Learned estimates of DFT results (not calculations).

Task: estimate the ML-r2SCAN+rVV10 result for the 1L-HfS₂/RuAl(110) interface.
Answer: unrelaxed work of separation W_sep 1.61 J/m^2

Q: What does ML-r2SCAN+rVV10 give for the 1L-h-BN/HfN(100) interface?
A: The unrelaxed work of separation W_sep is 0.54 J/m^2.

Task: estimate the ML-r2SCAN+rVV10 result for the 1L-MoTe₂/TiS₂ interface.
Answer: unrelaxed work of separation W_sep 0.32 J/m^2

Task: estimate the ML-r2SCAN+rVV10 result for the 1L-WSe₂/VN(100) interface.
Answer: unrelaxed work of separation W_sep 0.53 J/m^2

Task: estimate the ML-r2SCAN+rVV10 result for the 1L-α-In₂Se₃ (tetrahedral In down)/Zn(0001) interface.
Answer: unrelaxed work of separation W_sep 0.33 J/m^2

Task: estimate the ML-r2SCAN+rVV10 result for the 1L-ZrNCl/1T-TaSe₂ interface.
Answer: unrelaxed work of separation W_sep 0.24 J/m^2

Task: estimate the ML-r2SCAN+rVV10 result for the 1L-PtSe₂/As(011̄2) interface.
Answer: unrelaxed work of separation W_sep 0.37 J/m^2

Q: What does ML-r2SCAN+rVV10 give for the 1L-GaSe/ZrN(100) interface?
A: The unrelaxed work of separation W_sep is 1.21 J/m^2.

Task: estimate the ML-r2SCAN+rVV10 result for the 1L-PtS₂/NbSe₂ interface.
Answer: unrelaxed work of separation W_sep 0.31 J/m^2

Q: What does ML-r2SCAN+rVV10 give for the 1L-ZrS₃/Cd(101̄0) interface?
A: The unrelaxed work of separation W_sep is 0.40 J/m^2.

Task: estimate the ML-r2SCAN+rVV10 result for the 1L-ZrS₂/Au(111) interface.
Answer: unrelaxed work of separation W_sep 0.62 J/m^2

Task: estimate the ML-r2SCAN+rVV10 result for the 1L-SnSe₂/Al(111) interface.
Answer: unrelaxed work of separation W_sep 4.88 J/m^2

Q: What does ML-r2SCAN+rVV10 give for the 1L-GaS/1T-TaSe₂ interface?
A: The unrelaxed work of separation W_sep is 0.26 J/m^2.

Task: estimate the ML-r2SCAN+rVV10 result for monolayer Bi2Te3 on Cd(0001).
Answer: unrelaxed work of separation W_sep 0.47 J/m^2

Q: What does ML-r2SCAN+rVV10 give for monolayer arsenene on Ag(100)?
A: The unrelaxed work of separation W_sep is 0.82 J/m^2.

Q: What does ML-r2SCAN+rVV10 give for the 1L-WSSe (Se side down)/PdTe₂ interface?
A: The unrelaxed work of separation W_sep is 0.29 J/m^2.

Q: What does ML-r2SCAN+rVV10 give for the 1L-α-In₂Se₃ (octahedral In down)/VS₂ interface?
A: The unrelaxed work of separation W_sep is 0.25 J/m^2.

Task: estimate the ML-r2SCAN+rVV10 result for monolayer MoSSe (S side down) on In(001).
Answer: unrelaxed work of separation W_sep 0.45 J/m^2

Q: What does ML-r2SCAN+rVV10 give for monolayer GaTe on NiTe2?
A: The unrelaxed work of separation W_sep is 0.25 J/m^2.

Q: What does ML-r2SCAN+rVV10 give for the 1L-Sb₂Te₃/ZrSiTe interface?
A: The unrelaxed work of separation W_sep is 0.28 J/m^2.

Task: estimate the ML-r2SCAN+rVV10 result for monolayer PtTe2 on CoSi2(111).
Answer: unrelaxed work of separation W_sep 0.88 J/m^2

Q: What does ML-r2SCAN+rVV10 give for the 1L-MoSi₂N₄/IrTe₂ interface?
A: The unrelaxed work of separation W_sep is 0.29 J/m^2.

Q: What does ML-r2SCAN+rVV10 give for the 1L-InSe/VTe₂ interface?
A: The unrelaxed work of separation W_sep is 0.25 J/m^2.

Q: What does ML-r2SCAN+rVV10 give for the 1L-Bi₂Se₃/Ca₂N interface?
A: The unrelaxed work of separation W_sep is 2.79 J/m^2.